Approximate values from a learned model for real and hypothetical materials:

[ML-r²SCAN] Ti3PdN (space group Cmcm, #63), neutral N vacancy defect, N-rich regime: formation energy = 4.67 eV
[ML-r2SCAN+rVV10] Sr6MoBi2 (space group P-62m, #189): Drude plasma frequency = 0.89 eV
[ML-r2SCAN+U] MnCsF5 (space group C2/c, #15): predicted VBM–CBM gap = 2.18 eV
[ML-r2SCAN with HSE06 band edges] Cs2ZrMo3O12 (space group C2/c, #15), Zr-on-Mo antisite, at the chemical potential limit most favorable to the defect (remark: further charges may be stable): formation energy (E_F = E_g/2) = 3.48 eV
[ML-PBEsol] BaRhBi2 (space group Cmcm, #63): enthalpy of formation = -0.58 eV atom⁻¹
[ML-HSE06 + spin-orbit coupling] InP/In0.5Al0.5As0.375P0.625 interface, (001) orientation, at the in-plane lattice constant of In0.125Ga0.875As (remark: this method failed a lab check): CBM of In0.5Al0.5As0.375P0.625 relative to InP = 0.46 eV
[ML-r²SCAN] Pt, single cobalt impurity atom: impurity solution energy relative to its pure element = -0.65 eV
[ML-r2SCAN+rVV10] a-Al0.54B0.32Si0.14O1.57 (remark: a learned potential made the glass): E = 93 GPa
[ML-r²SCAN] YCu2InO4 (space group P-3m1, #164): rigidity modulus = 35.7 GPa
[ML-r2SCAN+rVV10] monolayer PtS2 on ZrSiS: unrelaxed work of adhesion = 0.28 J/m²
[ML-r²SCAN] CrFe2 (space group Cmcm, #63), (130) surface plane: work function Φ = 4.26 eV
[ML-r²SCAN] CoAsSe2S2 (space group C2, #5): high-frequency dielectric constant ε_∞ (r2SCAN) = 10.7
[ML-r²SCAN] Ca3MgO4 (space group Cmmm, #65), (201) surface plane: ionization energy = 4.32 eV
[ML-r2SCAN+U] inverse weberite MnGaF5·2H2O: bulk modulus B_0 = 63 GPa
[ML-r2SCAN with HSE06's shift] amorphous zinc silicon zirconium oxynitride (Si/(Zn+Si+Zr) = 0.39, Zr/(Zn+Si+Zr) = 0.11, N/(N+O) = 0.06) (remark: a learned potential made the glass; this method failed a lab check): predicted E_Tauc = 4.36 eV
[ML-r²SCAN] a-ZrO2/BaTa interface (remark: a learned potential made the glass): unrelaxed W_sep = 2.66 J/m²